{"formula": "LaGa2(0001)/Ge(110) junction, coincidence cell 3", "xc": "ML-r2SCAN+rVV10", "remark": "this method failed a lab check", "work of separation [J/m²]": 2.5}